Estimated by a model fitted to DFT

Within estimated r²SCAN+rVV10, P63/mmc MoTe2(0001) on F-43m AlSb(110) is found to have a work of separation per unit area of 0.2 J/m2.
Within estimated r²SCAN+rVV10, SrS(100) on top of TiS2(0001) is found to have a work of separation per unit area of 0.44 J/m2.
Within estimated r²SCAN+rVV10, P4/mbm Hf3Si2(100) on Cmcm Pd3Te2(010) is found to have a work of separation per unit area of 3.45 J/m2.
Within estimated r²SCAN+rVV10, Fd-3m Ge(110) on Pnma LaFeO3(100) is found to have a work of separation per unit area of 1.58 J/m2.
Within estimated r²SCAN+rVV10, Fm-3m Co2MnSi(110) on Pm-3m CoAl(110) is found to have a work of separation per unit area of 5.08 J/m2.
VIr3(110) on top of NiMnSb(100) was studied in estimated r²SCAN+rVV10, where its work of separation per unit area equals 4.46 J/m2.
Within estimated r²SCAN+rVV10, Ta4N5(001) on top of AlF3(01-12) (remark: this method failed a lab check: work of separation) is found to have a work of separation per unit area of 1.04 J/m2.
Within estimated r²SCAN+rVV10, LiC(101) on top of AlInP2(100) [zincblende (110)] is found to have a work of separation per unit area of 0.67 J/m2.
Within estimated r²SCAN+rVV10, CaZn2P2(0001) on top of Y2Si2O7(110) is found to have a work of separation per unit area of 0.98 J/m2.
YB2(11-20) on top of La3TaO7(001) was studied in estimated r²SCAN+rVV10 (remark: this method failed a lab check: work of separation), where its work of separation per unit area equals 2.84 J/m2.
Within estimated r²SCAN+rVV10, YOF(0001) with a Ca(001) overlayer (remark: this method failed a lab check: a work of adhesion's change between two substrates) is found to have an interface separation energy of 0.63 J/m2.
AlAs(110) on top of Cu2GeSe3(010) was studied in estimated r²SCAN+rVV10, where its work of separation per unit area equals 1.6 J/m2.
TiAlN2(110) [rock salt (100)] on top of ZnTe(110) was studied in estimated r²SCAN+rVV10 (remark: this method failed a lab check: work of separation), where its work of separation per unit area equals 0.48 J/m2.
NbSi2(0001) on top of Pd(111) was studied in estimated r²SCAN+rVV10, where its work of separation per unit area equals 4.87 J/m2.
CaWO4(112) with a Co(0001) overlayer was studied in estimated r²SCAN+rVV10 (remark: this method failed a lab check: a work of adhesion's change between two substrates), where its interface separation energy equals 0.83 J/m2.
TaSi2(0001) on top of ZnGeO3(0001) was studied in estimated r²SCAN+rVV10 (remark: this method failed a lab check: work of separation), where its work of separation per unit area equals 1.51 J/m2.